Estimates from a network trained on simulations

| crystal | space group | case | functional | result |
|---|---|---|---|---|
| WAc6N8 | Fm-3m | - | ML-r2SCAN meta-GGA | compression modulus 118 GPa |
| bcc Mo | - | dilute solid solution of rhodium | ML-r2SCAN meta-GGA | heat of solution ΔH_sol from the pure element 0.60 eV |